Properties predicted by machine learning for materials that may not exist (not first-principles results).

[ML-r2SCAN+U] FeO13Pb4Sb3 (#160): bulk modulus B0 = 147 GPa
[ML-r2SCAN+rVV10] (111) germanium antimonide surface (#225): work function φ = 4.60 eV
[ML-r2SCAN] hafnium (#194), isolated Pd impurity: E_sol relative to the pure solute element = -0.31 eV
[ML-r2SCAN+rVV10] C2/c Li3TaO4(001) on Fm-3m MgSe(100) (remark: this method failed a lab check): interface separation energy = 0.77 J m⁻²